# Surrogate-model predictions for materials that may not exist

[ML-r2SCAN and r2SCAN+rVV10] CdGa₄Sb₄Se (R3m): electronic polarizability = 52.4 Å³ per formula unit
[ML-r²SCAN] Ba₂Y(CO₃)₃F (P2₁/m): electronic polarizability = 19.4 Å³ per formula unit
[ML-HSE06] Sr₂CrO₄ (strontium chromium oxide) (P2₁/c): electronic polarizability = 11.3 Å³ per formula unit
[ML-HSE06] LiZnSn2F11 (P21): electronic polarizability = 12.1 Å³ per formula unit
[ML-HSE06] AlInGaRhO6 (P-1): electronic polarizability = 13.4 Å³ per formula unit
[ML-HSE06] RbSc(SeO₄)₂ (P321): electronic polarizability = 16.8 Å³ per formula unit
[ML-r²SCAN] Rb2NaN9 (P2): electronic polarizability = 15.1 Å³ per formula unit
[ML-HSE06] Ga₇Se₁₀ (gallium selenide) (R32): electronic polarizability = 62.5 Å³ per formula unit